Machine-learning estimates for materials that may not exist (not first-principles results).

ML-r2SCAN+rVV10 with HSE06 band edges run on Pm-3m BaSnO₃(110)/Pnma CaZrO₃(010) heterostructure finished: VBM of the film relative to the substrate = -0.14 eV
ML-r2SCAN+rVV10 with HSE06 band edges run on Fm-3m Xe(110)/P-4m2 InGaSb₂(100) [zincblende (110)] heterostructure finished: VBM of the film relative to the substrate = -3.85 eV
ML-r2SCAN+rVV10 with HSE06 band edges run on I4₁/a SrWO₄(001)/Pm-3m Ca₃BiN(110) heterostructure finished: VBM of the film relative to the substrate = -5.75 eV
ML-r2SCAN+rVV10 with HSE06 band edges run on P21/c La2SiO5(010) on P-62m CaAgP(10-10) finished: VBM of the film relative to the substrate = -4.25 eV
ML-r2SCAN+rVV10 with HSE06 band edges run on Pbam Pb₃O₄(100)/Cmc2₁ Ge₂ON₂(110) heterostructure finished: VBM of the film relative to the substrate = 0.94 eV
ML-r2SCAN+rVV10 with HSE06 band edges run on P-3m1 Pr₂O₂S(0001)/F-43m InP(111)A heterostructure, lattice match 3 (remark: 4f levels left out) finished: VBM of the film relative to the substrate = -1.54 eV
ML-r2SCAN+rVV10 with HSE06 band edges run on F-43m TiCoSb(100) on P4/nmm LaCuOS(001) finished: VBM of the film relative to the substrate = 0.30 eV
ML-r2SCAN+rVV10 with HSE06 band edges run on R-3 CaSnO₃(10-14)/I-4 Cu₂ZnSnS₄(001) heterostructure, lattice match 3 finished: VBM of the film relative to the substrate = -2.87 eV
ML-r2SCAN+rVV10 with HSE06 band edges run on Pnma LaAsTe(100)/F-43m CdTe(111)B heterostructure, lattice match 2 finished: VBM of the film relative to the substrate = 0.61 eV
ML-r2SCAN+rVV10 with HSE06 band edges run on P6₃mc CdS(11-20)/Pnnm FeP₂(010) heterostructure finished: VBM of the film relative to the substrate = -0.65 eV
ML-r2SCAN+rVV10 with HSE06 band edges run on Fm-3m PbSe(110) on I4/mmm Li2CN2(101) finished: VBM of the film relative to the substrate = 1.26 eV
ML-r2SCAN+rVV10 with HSE06 band edges run on P4₁2₁2 SiO₂(001)/R-3c MgCO₃(10-14) heterostructure finished: VBM of the film relative to the substrate = -0.29 eV
ML-r2SCAN+rVV10 with HSE06 band edges run on Imm2 SrSi₆N₈(100)/Pna2₁ BeSiN₂(100) heterostructure finished: VBM of the film relative to the substrate = 0.56 eV
ML-r2SCAN+rVV10 with HSE06 band edges run on Fm-3m NaF(100)/P4₂/m PdS(001) heterostructure finished: VBM of the film relative to the substrate = -3.38 eV
ML-r2SCAN+rVV10 with HSE06 band edges run on P4/nmm PrOCl(001)/Pnma Sb₂Se₃(100) heterostructure, lattice match 2 (remark: 4f levels left out) finished: VBM of the film relative to the substrate = -2.26 eV
ML-r2SCAN+rVV10 with HSE06 band edges run on Fm-3m ThO2(110) on I4/mmm Na2HgO2(001), fit 2 finished: VBM of the film relative to the substrate = -0.43 eV
ML-r2SCAN+rVV10 with HSE06 band edges run on Fd-3m ZnAl₂O₄(110)/I4/mmm BaO₂(001) heterostructure finished: VBM of the film relative to the substrate = -1.53 eV
ML-r2SCAN+rVV10 with HSE06 band edges run on I-4 Hg2GeSe4(001) on Pm-3m ScF3(100) finished: VBM of the film relative to the substrate = 5.52 eV
ML-r2SCAN+rVV10 with HSE06 band edges run on Cmce KO(110)/Cmme Pb₂OClF(010) heterostructure finished: VBM of the film relative to the substrate = 1.58 eV
ML-r2SCAN+rVV10 with HSE06 band edges run on Fddd Sc2Se3(001) on Pnma SrGd2O4(001) (remark: 4f levels left out) finished: VBM of the film relative to the substrate = 2.02 eV
ML-r2SCAN+rVV10 with HSE06 band edges run on Pnma SnS(100) on P-4m2 CdZnTe2(100) [zincblende (110)] finished: VBM of the film relative to the substrate = 0.47 eV
ML-r2SCAN+rVV10 with HSE06 band edges run on Fddd Ag₂SO₄(111)/I-42d CuInSe₂(101) heterostructure finished: VBM of the film relative to the substrate = -1.30 eV
ML-r2SCAN+rVV10 with HSE06 band edges run on Pnna GeAsSe(001)/Pca2₁ HfO₂(110) heterostructure finished: VBM of the film relative to the substrate = 0.79 eV
ML-r2SCAN+rVV10 with HSE06 band edges run on P63mc BeO(10-10) on Fm-3m PbS(100), fit 2 finished: VBM of the film relative to the substrate = -3.79 eV
ML-r2SCAN+rVV10 with HSE06 band edges run on P6₃/mmc MoS₂(0001)/P-3m1 Ba₅Nb₄O₁₅(0001) heterostructure finished: VBM of the film relative to the substrate = 0.52 eV
ML-r2SCAN+rVV10 with HSE06 band edges run on R-3m Bi₂Te₃(0001)/Pm-3m BaSnO₃(100) heterostructure finished: VBM of the film relative to the substrate = 1.09 eV
ML-r2SCAN+rVV10 with HSE06 band edges run on P2₁/m HfS₃(001)/F-43m ZnS(110) heterostructure finished: VBM of the film relative to the substrate = -0.05 eV
ML-r2SCAN+rVV10 with HSE06 band edges run on F-43m SiC(100)/P-3m1 ZrSe₂(0001) heterostructure finished: VBM of the film relative to the substrate = -1.16 eV
ML-r2SCAN+rVV10 with HSE06 band edges run on P4/nmm LaOCl(001)/Fm-3m PbSe(100) heterostructure finished: VBM of the film relative to the substrate = -3.40 eV
ML-r2SCAN+rVV10 with HSE06 band edges run on I4/mmm Ca₂ZnN₂(001)/Pna2₁ CdP₂(100) heterostructure finished: VBM of the film relative to the substrate = 0.46 eV
ML-r2SCAN+rVV10 with HSE06 band edges run on Cm AlGa₃N₄(010) [wurtzite (11-20)]/R-3m La₂GeI₂(0001) heterostructure, lattice match 2 finished: VBM of the film relative to the substrate = -1.04 eV
ML-r2SCAN+rVV10 with HSE06 band edges run on Fdd2 PtF₄(110)/Pnma LaRhO₃(110) heterostructure finished: VBM of the film relative to the substrate = -0.87 eV